Calculated results with some random noise added

AlN, interstitial Ga atom carrying total charge +1, wurtzite by approximate r2SCAN => rate-limiting migration barrier (within the (0 0 1) plane) 0.95 eV
YOF, interstitial Zn in charge state +2, rhombohedral by approximate HSE06 => rate-limiting migration barrier (within the (0 0 1) plane) 2.39 eV
polar orthorhombic HfO2, interstitial C atoms with charge +4 by approximate HSE06 => activation energy for migration (along [0 0 1]) 0.75 eV
hafnon, HfSiO4, N_O bound to a nearest-neighbour O vacancy in charge state -1 by approximate r2SCAN (remark: At the highest saddle the closed shell isn't the lowest electronic state) => diffusion barrier (along [0 1 0]) 3.93 eV
BN, P on interstitial sites, q = -1, zinc-blende by approximate r2SCAN (remark: The r2SCAN search in the smaller supercell gave a path whose top lies 0.3 eV above this path's highest saddle in that same cell) => migration barrier (in all three dimensions) 5.23 eV
YF3 (space group Pnma), interstitial Co atoms, q = +3, orthorhombic by approximate r2SCAN (remark: At the highest saddle the closed shell isn't the lowest electronic state; If the spin changes on the way, to 4 unpaired electrons, the barrier in r2SCAN could be as low as 2.11 eV; If the spin changes on the way, to 4 unpaired electrons, the barrier in HSE06 could be as low as 1.87 eV; If the spin changes on the way, to 2 unpaired electrons, the barrier in r2SCAN in the smaller cell could be as low as 2.62 eV) => migration enthalpy (along [0 1 0]) 2.86 eV
SiGe, Mn on interstitial sites in charge state 0, ordered zinc-blende, unpaired electrons: 3 by approximate HSE06 => activation energy for migration (in all three dimensions) 0.76 eV
LiTaO3 (space group R3c), interstitially diffusing Ni carrying total charge 0, rhombohedral by approximate r2SCAN => rate-limiting migration barrier (within the (0 0 1) plane) 1.13 eV